formula	symmetry	functional	result
ZnFeInO4	P2_1/m	ML-r²SCAN+U	energy of formation -1.74 eV per atom
Ba2MgAlN3	P-1	ML-r²SCAN	hole mass 2.09 m_e